Machine-learning estimates, not calculations

With surrogate r2SCAN+rVV10, we obtain for Bi(0001) on Sr-ended SrMoO3(001) (cubic perovskite structure) (remark: this method has passed no lab check, and failed one on pairs that react) a work of interfacial separation per unit area of 0.71 J/m².